Estimates for ideal, clean interfaces

formula	theory	remark	interfacial work of separation [J/m2]
Pm$\bar{3}$m NiAl(111)/R3m InSe(0001)	ML-predicted r2SCAN+rVV10	this method failed a lab check: work of separation	1.3
F$\bar{4}$3m TiPtSn(100)/R$\bar{3}$m KPrS$_2$(10$\bar{1}$4)	ML-predicted r2SCAN+rVV10	-	1.08
Fm$\bar{3}$m LaMg$_3$(110)/P6$_3$/mmc MoS$_2$(0001)	ML-predicted r2SCAN+rVV10	this method failed a lab check: work of separation	1.01
P6$_3$/mmc Sr(0001)/Pm$\bar{3}$m YZn(100)	ML-predicted r2SCAN+rVV10	-	1.69